Predictions of a model fitted to DFT for known or invented materials (not first-principles results)

Crystal; Symmetry; Case; Method; Remark; Valence band maximum below the vacuum level [eV]
Na3Ag(NO3)4 (100); #218; from the bulk band edges; ML-DFT (r2SCAN); -; 6.40
Ta3Fe2NO12 (010); #1; from the bulk band edges; ML-hybrid DFT (HSE06); -; 7.77
Ba2SiO4; Pnma; (210) surface, from the bulk band edges; ML-DFT (r2SCAN); -; 5.80
silver zinc indium telluride (AgZnInTe3); #8; (010) surface, from the bulk band edges; ML-hybrid DFT (HSE06); -; 5.22
Tm7AlO12; P-1; (001) surface, from the bulk band edges; ML-hybrid DFT (HSE06); 4f levels left out; 6.31
InAsTe3; C2/m; (10-3) surface, from the bulk band edges; ML-hybrid DFT (HSE06); -; 5.27
CaSO4; P213; (221) surface, from the bulk band edges; ML-DFT (r2SCAN); -; 8.07
LaNaOS; P4/nmm; (001) surface, from the bulk band edges; ML-DFT (r2SCAN); -; 4.32
terbium niobium oxide (TbNbO4); #15; (11-1) surface, from the bulk band edges; ML-DFT (r2SCAN); 4f levels left out; 5.82
potassium tin iodide (K2Sn3I8); #12; (110) surface, from the bulk band edges; ML-hybrid DFT (HSE06); -; 5.88
TiSnO3; P4mm; (101) surface, from the bulk band edges; ML-DFT (r2SCAN); -; 5.14
tantalum oxide (Ta2O5); #15; (100) surface, from the bulk band edges; ML-DFT (r2SCAN); -; 8.17